MgRh2Ga in P4/mmm by ML-DFT-r2SCAN → shear modulus 90 GPa
Ti₂Mo₃ in No. 139 by ML-DFT-r2SCAN → shear modulus 52 GPa
ZrTe in No. 109 by ML-r2SCAN+rVV10 → shear modulus 63 GPa
BaC8 in P6/mmm by ML-DFT-r2SCAN → shear modulus 90 GPa